Crystal, Functional, Remark, Band offset CBM(PbSnO3) − CBM(SrGeO3) [eV]
SrGeO3/PbSnO3 on SrSnO3(001), an ML model of a dielectric-dependent hybrid + spin-orbit coupling, this method failed a lab check, 1.41